Output of a DFT surrogate (not first-principles results):

We ran ML-r²SCAN+U on Li₂Fe₃F₈ (No. 2) and found that its elastic constant C33 is 86 GPa.

When Te₂(SeO₄)₃ (No. 148) is calculated with ML-r2SCAN, the elastic constant C33 is 46 GPa.

We ran ML-r²SCAN+rVV10 on K₂LiScP₂ (No. 72) and found that its elastic constant C33 is 67 GPa.

We ran ML-r2SCAN on Ti3SnN2 (P63/mmc) and found that its elastic constant C33 is 320 GPa.

When Zn2WO5 (C2/m) is calculated with ML-r2SCAN, the elastic constant C33 is 97 GPa.

When Eu₂C (No. 85) is calculated with ML-r2SCAN, the elastic constant C33 is 61 GPa.

When CaAu2Al (Pnma) is calculated with ML-r2SCAN, the elastic constant C33 is 121 GPa.

When YScCr₂B₈ (No. 26) is calculated with ML-r2SCAN, the elastic constant C33 is 422 GPa.